| crystal | space group | functional | result |
|---|---|---|---|
| monoclinic C5H14AsBiO4 | P21 | ML-r2SCAN+rVV10 | hole effective mass m_p* 3.18 m₀ |
| monoclinic La2C3Se | C2/m | ML-r²SCAN | formation energy per atom -0.89 eV/atom |